According to ML-r2SCAN+rVV10, amorphous B43Mo38W19 oxide (remark: a learned potential made the glass) has a formation energy of -2.31 eV/atom.
At the ML-r2SCAN level, a (001) slab of tetragonal copper cadmium germanium selenide (Cu2CdGeSe4) [I-42m] shows an adsorption energy of H by r2SCAN of 1.04 eV.
According to ML-r2SCAN+rVV10 with HSE06 band edges, silver(111) deposited on scheelite-type calcium molybdate (001) has an electron barrier of 0.58 eV.
According to ML-PBEsol, the (100) surface of TiN3O [Pnna] has a work function of 5.25 eV.
According to ML-r2SCAN+rVV10, a (101) slab of triclinic LaBN2 [P-1] (from the bulk band edges) has an ionization energy of 4.10 eV.
According to ML-r2SCAN+rVV10, a (111) slab of monoclinic PdSe6Cl2 [P2_1/c] has a surface energy of 0.25 J/m².
At the ML-r2SCAN with HSE06 band edges level, the N_O defect in monoclinic dithallium carbonate (Tl2CO3) [C2/m] (remark: further charges may be stable) shows a transition level above valence band (+1/0) of 0.54 eV.
According to ML-r2SCAN+rVV10, orthorhombic dipotassium tetraiodozincate (K2ZnI4) [Pna2_1] has a formation energy of -1.27 eV per atom.
At the ML-r2SCAN level, AuGa2 on Si(111), with segregated Sr shows an interface energy of 0.36 J/m².
According to ML-r2SCAN with HSE06 band edges, the F_O defect in rhombohedral scandium gallium oxide (Sc3GaO6) [R-3] (at the allowed chemical potentials that minimize its formation energy) (remark: further charges may be stable) has a formation energy with Fermi level in mid gap of 0.12 eV.
At the ML-DD-RSH-CAM level, the Li_Mg defect in rhombohedral magnesium metagermanate (MgGeO3) [R-3] (remark: further charges may be stable) shows a transition level above valence band (0/-1) of 2.39 eV.